Estimated by a model fitted to DFT

| Crystal | Symmetry | System | Method | Remark | Result |
|---|---|---|---|---|---|
| fluorite CeO2 | - | nearest-neighbour pair of substitutional In on the Ce site and the Ca-on-Ce substitution | ML-estimated HSE06 | - | pair binding energy for a Fermi level at mid-gap 0.01 eV |
| MgO | - | vacancy-mediated Te_O (V_O partner) in the 0 charge state, rock-salt | estimated r2SCAN | - | long-range migration barrier 4.66 eV |
| CuAu-I ordered InGaAs2 | - | nearest-neighbour pair of an interstitial Fe atom and one C atom in place of a host As atom, an ordered alloy | ML-predicted HSE06 | - | binding energy (attraction positive) for C_As(-1) + Fe_i(+1) → C_As–Fe_i(0) 0.57 eV |
| SnO2 | P42/mnm | Sb migration by the interstitial mechanism, rutile, charge +1 | ML-predicted HSE06 | - | energy barrier for diffusion (excluding formation) 0.81 eV |
| rhombohedral LaAlO3 | - | complex of substitutional Cl on the O sublattice and Ga at an Al site | ML-HSE06 | - | binding energy (positive if they attract) (between neutral defects) 0.16 eV |
| zinc-blende InP | - | Fe occupying one In site immediately neighbouring a single Ti atom replacing In | estimated HSE06 | shallow levels aren't counted | location of ε(0/-1) above the valence band edge 1.29 eV |
| silicon | - | vacancy-assisted C on Si sites (with V_Si) in charge state +2 | ML-estimated r2SCAN | - | migration barrier 2.48 eV |
| cubic Y2O3 | - | Lu-on-Y substitution as a nearest neighbour of an extra O atom between lattice sites | estimated HSE06 | shallow levels aren't counted | +2/+1 level relative to the VBM 0.58 eV |
| ZnO | - | mobile interstitial Ru in the +1 charge state, wurtzite | ML-estimated HSE06 | - | migration enthalpy 0.97 eV |
| β-Ga2O3 | - | vacant O site beside Se replacing an O atom | ML-HSE06 | shallow levels aren't counted | +6/+4 thermodynamic level (from VBM) 0.07 eV |
| zinc-blende ZnS | F-43m | 1NN complex of the V_Zn defect with substitutional P on the Zn site | surrogate HSE06 | - | E_B (neutral) 2.22 eV |
| SiC | - | Cr_i [+3], 4H | surrogate HSE06 | - | hopping barrier for long-range diffusion 3.03 eV |
| HfSiO4 | I41/amd | +3 state of mobile interstitial Cl, zircon-type | ML-HSE06 | - | hopping barrier for long-range diffusion 1.27 eV |
| Al2O3 | C2/m | diffusing Ru interstitials, q = +2, θ-phase | ML-estimated r2SCAN | - | migration energy 1.24 eV |
| bixbyite Sc2O3 | - | complex of an extra, interstitial Cl atom and a F interstitial | ML-HSE06 | - | binding energy (attraction positive) for Cl_i(0) + F_i(-1) → Cl_i–F_i(-1) 0.41 eV |
| wurtzite GaN | - | nearest-neighbour configuration of an extra Be atom between lattice sites and Ge at a site normally held by Ga | surrogate HSE06 | - | energy lowering upon pairing, Ge_Ga(+1) + Be_i(+2) + 2 e⁻ → Ge_Ga–Be_i(+1) 0 eV |